Machine-learning estimates for possibly hypothetical materials (not first-principles results):

formula	symmetry	functional	maximum polar LO phonon wavenumber [cm^-1]
Hf2Pt2RhBi	I-42d	ML-r2SCAN	204
Sr2CdSbAs	Cmc2_1	ML-r2SCAN+rVV10 and r2SCAN	199
Na2LiBi3F12	Fdd2	ML-r2SCAN and HSE06	530
Sr3TeSe2	P-3m1	ML-r2SCAN and r2SCAN+rVV10	195
La3BiO3	C2/m	ML-r2SCAN	490
BiYO3	R3m	ML-r2SCAN	640
BiInSe3	R-3	ML-r2SCAN+rVV10 and r2SCAN	199
Cu3Zn(OH)6F2	R-3m	ML-r2SCAN and HSE06	3665
Ba3CaMg4F16	Cm	ML-r2SCAN	584
Al4Se3S	P63mc	ML-r2SCAN and r2SCAN+rVV10	463
Ca3Ga3SbGe2O14	P321	ML-r2SCAN	850
BaSrCdSb2	P4_12_12	ML-r2SCAN and r2SCAN+rVV10	163